{"formula": "interface of LaAl₀.₇₅In₀.₂₅O₃ with YSc₀.₅In₀.₅O₃, coherently strained to (001)-oriented SrSnO₃", "xc": "an ML model of a dielectric-dependent hybrid + spin-orbit coupling", "remark": "this method failed a lab check", "hole barrier from the first layer into the second [eV]": 0.04}